To the reader: each result here is what a machine-learned model estimates the named functional would give, not a calculation or measurement. Some random noise has been added.

System: the Bi-Br pair (Bi_Si–Br_Si) in diamond cubic silicon; functional: ML-predicted HSE06; binding energy (positive if they attract) (between neutral defects): 1.64 eV.
The value we adopt for the ML-predicted HSE06 association energy (positive means attraction) for neutral pair from neutral constituents of the La$_{Si}$-Y$_{Ge}$ complex in zinc blende SiGe (F$\bar{4}$3m, ordered alloy) is 2.52 eV.
When the aluminum (111)/B-terminated aluminum diboride (0001) (aluminium diboride structure) interface with Cl at a dose of 9.7e14 cm^-2 (remark: this method has passed no lab check, and failed one on pairs that react) is treated with ML-predicted r²SCAN+rVV10, the work of separation (relaxed separated slabs minus the joined interface, per unit area, with the impurity on its preferred side) is 0.46 J/m^2.
The value we adopt for the ML-predicted HSE06 binding energy (positive = bound) for neutral defects of interstitial Cu next to interstitial Ta in ceria (CeO2) (Fm-3m) is 0.4 eV.
The ML-predicted HSE06 value of the pair binding energy for neutral pair from neutral constituents (positive means attraction) for the V_{Ge}-Zn_{Ge} associate in zinc-blende SiGe (ordered alloy) is 1.4 eV.
At the ML-predicted HSE06 level, the total association energy (energy released when the vacancy and all dopants come together, all species neutral) for a vacancy whose nearest neighbours include one S and one Sn in diamond cubic Si (Fd-3m) is 3.9 eV.
